Machine-learning estimates for possibly hypothetical materials (not calculations):

Mn3Co4Ga [#139] by ML-DFT-r2SCAN → maximum phonon frequency 325 1/cm
Ga3Sn [#223] by ML-DFT-r2SCAN → maximum phonon frequency 166 1/cm